Estimates from a network trained on simulations for known or invented materials:

Compound; Symmetry; Theory; Result
ordered Nb0.875Ta0.125N; #187; ML-r2SCAN; ΔEf -1.34 eV/atom
TaCr2/c-BN (110) Schottky contact; -; ML-r2SCAN; specific interfacial energy 3.79 J/m2